ML-r²SCAN+rVV10 gives NaK5O2Br2 (#38) a hole mass of 2.38 m_e. ML-r²SCAN+rVV10 gives C10H24Cl4CuN4S2 (P-1) a hole mass of 14.3 m_e. ML-r²SCAN+rVV10 gives C11H12AuBrS2 (#2) a hole mass of 4.8 m_e. ML-r²SCAN+rVV10 predicts that K2NaInBi2 (Ibam) has a hole mass of 0.79 m_e. ML-r²SCAN+rVV10 predicts that CaK2Br4 (#63) has a hole mass of 3.12 m_e. ML-r²SCAN predicts that C13H20N2O5 (#15) has a hole mass of 11.2 m_e. ML-r²SCAN+rVV10 predicts that NpH3CPO5 (P-1) has a hole mass of 11.2 m_e. ML-r²SCAN+U predicts that CrVCa2O6 (#15) has a hole mass of 4.9 m_e. ML-r²SCAN+rVV10 predicts that C8H10F2N6O3 (P-1) has a hole mass of 9.7 m_e. ML-r²SCAN+rVV10 gives Pt2ThRb4I5Br11 (#143) a hole mass of 3.5 m_e. ML-r²SCAN+rVV10 gives Pb4RbP3O (#4) a hole mass of 0.87 m_e. ML-r²SCAN+U gives CuK2P4O12 (#1) a hole mass of 16.7 m_e. ML-HSE06 + SOC gives Bi2SeS2 (#160) a hole mass of 0.66 m_e. ML-r²SCAN predicts that PaNiSrTe3 (#63) has a hole mass of 3.7 m_e. ML-r²SCAN+rVV10 predicts that Rb2LiAs (#225) has a hole mass of 1.73 m_e. ML-r²SCAN+U+rVV10 gives KCaMnCl6 (C2/c) a hole mass of 11.0 m_e. ML-r²SCAN+rVV10 predicts that NH4K5Zr4Sn5S17 (#119) has a hole mass of 1.83 m_e. ML-r²SCAN gives Sr5TaAs2O11 (Cc) a hole mass of 8.3 m_e. ML-r²SCAN, without spin-orbit coupling, averaged at 300 K, over all directions predicts that Ag2Sr5O8 (#71) has a mean hole mass of 1.92 mₑ. ML-r²SCAN+rVV10 gives PbCa4Te5 (#87) a hole mass of 0.51 m_e. ML-r²SCAN+rVV10 predicts that ZrBr2I2 (P2/c) has a hole mass of 1.91 m_e. ML-r²SCAN+rVV10 gives Sm2Nd3PrTe9 (#2) a hole mass of 0.47 m_e. ML-r²SCAN, without spin-orbit coupling, averaged at 300 K, over all directions predicts that NbMnLaSrO6 (#7) has a mean hole mass of 9.9 mₑ. ML-HSE06 with spin-orbit coupling where it matters, averaged at 300 K, over all directions predicts that AgLu2LiSe4 (#6) (carriers: holes) has a mean hole mass in HSE06 of 0.51 mₑ.